Neural-network predictions for materials that may not exist.

Crystal & Space group & Case & Theory & Remark & Result \\
\hline
HfP & P2$_1$/m & - & ML-DFT (r2SCAN) & - & shear modulus 89 GPa \\
Nb$_3$Ta$_2$Ge$_4$ & Pnma & - & ML-DFT (r2SCAN) & - & predicted band gap 0.00 eV \\
α-Ga$_2$O$_3$(0001) covered by Hf$_2$Ga & - & - & ML-DFT (r2SCAN) & - & interface energy -3.60 J/m² \\
KYS$_2$(10$\bar{1}$4)/Li$_2$ZrF$_6$(10$\bar{1}$1) interface & - & - & ML-r2SCAN+rVV10 & this method failed a lab check & work of separation 0.58 J/m² \\
Zn$_4$ZrHfF$_{16}$ & I2$_1$3 & - & ML-hybrid DFT (HSE06) & - & predicted band gap 7.66 eV \\
Ge/In$_x$Al$_{1-x}$P (x = 0.625) heterojunction on a (001) Si substrate & - & - & ML-HSE06 + SOC & this method failed a lab check & hole barrier from the first layer into the second 1.16 eV \\
amorphous (Ti$_{0.88}$Te$_{0.12}$)O$_2$ & - & - & ML-DFT (r2SCAN) & a learned potential made the glass & static dielectric constant 30.0 \\
Al$_x$Ga$_{1-x}$Sb (x = 0.25)/In$_x$Al$_{1-x}$As (x = 0.25) heterojunction on a (001) In$_{0.0625}$Al$_{0.9375}$As$_{0.875}$Sb$_{0.125}$ substrate & - & - & ML-HSE06 + SOC & this method failed a lab check & electron barrier from the first layer into the second 0.02 eV \\
TiNi on 6H-SiC(0001) & - & - & ML-r2SCAN with HSE06 band edges & this method failed a lab check & electron barrier 0.83 eV \\
crystalline IrC on ZrO$_2$, with 7 interfacial O atoms per nm² & - & - & ML-DFT (r2SCAN) & a learned potential made the glass & unrelaxed work of separation 2.70 J/m² \\
amorphous Si53Y47 oxynitride with 21% N & - & - & ML-DFT (r2SCAN) & a learned potential made the glass & formation energy -2.93 eV/atom \\
AlGaAs$_2$(001) covered by ZrGa & - & - & ML-r2SCAN with HSE06 band edges & this method failed a lab check & electron barrier 0.82 eV \\
NiMn$_2$ & I4/mmm & (101)-oriented surface & ML-DFT (r2SCAN) & - & work function 3.77 eV \\
B$_{0.6}$Hf$_{0.4}$O$_{1.7}$ gate dielectric on InGaP$_2$ & - & - & ML-r2SCAN with hybrid band edges & a learned potential made the glass; this method failed a lab check & electron barrier 2.95 eV \\
ZnPtU & P$\bar{6}$2m & - & ML-DFT (r2SCAN) & - & plasma frequency 1.90 eV \\
Cu(111)–1L-SnSe$_2$ interface & - & - & ML-r2SCAN+rVV10 with HSE06 band edges & this method failed a lab check & electron barrier 0.02 eV \\
P4/mmm TaRu(110) on F-43m VFeSb(110), fit 2 & - & - & ML-r2SCAN+rVV10 with HSE06 band edges & this method failed a lab check & electron barrier 0.62 eV \\
AlBiF$_6$ & R$\bar{3}$ & - & ML-DFT (r2SCAN) & - & predicted band gap 6.12 eV \\
a-SiO$_2$/a-HfO$_2$ interface with Ga–Sc oxide interlayer (cation ratio 50:50) & - & - & ML-DFT (r2SCAN) & a learned potential made the glass; this method failed a lab check; the HfO2 is largely crystalline & threshold shift -0.034 V \\
Tl$_2$Ca$_2$Se$_2$ClF & R3m & - & ML-r2SCAN+rVV10 & - & shear modulus 16.0 GPa \\
Li$_2$Mg$_4$SnSb$_3$Au$_6$ & P$\bar{4}$m2 & (100)-oriented surface & ML-r2SCAN+rVV10 & - & work function 4.33 eV \\
Fm-3m SrF2(110) on Fm-3m CaTe(100), fit 2 & - & - & ML-r2SCAN+rVV10 with HSE06 band edges & - & valence offset (film less substrate) -6.07 eV \\
RaKTbSb2 & Cmc21 & - & ML-r2SCAN+rVV10 & without LO-TO splitting & highest zone-center phonon frequency 159 cm-1 \\
a-SiO$_2$/a-HfO$_2$ interface with Po–Sc oxide interlayer (cation ratio 75:25) & - & - & ML-DFT (r2SCAN) & a learned potential made the glass; this method failed a lab check; the HfO2 is largely crystalline & threshold shift -0.777 V \\